Estimates, from a fitted model

# ML-estimated Debye temperature [K]; ML-estimated modulus of compression [GPa]; ML-estimated thermal conductivity [W/m·K]
SbH6NO4 = 299 20.0 0.94
Cu₂Co₂O₇ = 403 82 7.5
Fe₂Sb = 257 105 7.0
HoCoAsO = 319 115 7.2
TiIrSn₂ = 272 134 5.4
Zn₃Cu₂Sn₂ = 286 81 61
TaRuP = 388 251 8.5
orthorhombic HoAsRh (Ima2, #46) = 259 127 6.3
Yb₀.₈₅Gd₀.₁₅Os₂Al₉.₇₄ = 392 125 4.11
HoMgNi4 = 352 131 24.6
Fe₁.₀₂Mo₀.₈₇Co₀.₀₄₄Ni₀.₀₆₆P = 521 223 4.83
Nb₅InSn₂ = 304 151 8.6
rhombohedral Au₄GeP₁₀ (R3m, #160) = 320 96 4.12
CeNi2Sb = 245 102 7.1
Ni₁.₀₉Fe₀.₉₁IrGa = 290 208 20.3
CaZn₃Ru₄O₁₂ = 503 215 3.08
Sr₃GdMnO₆ = 406 119 1.83
VSb7Pt2 = 221 96 2.30
LaRh₃P = 271 154 14.6
GdCr₃Ru₄S₁₂ = 364 109 2.98
La3As6Rh20 (Fm-3m) = 290 169 10.4
NaOs₂O₆ = 352 160 5.9
AlAg₂Te₃ = 157 40.3 1.16
Sc2Al3V4C3 = 635 149 24.9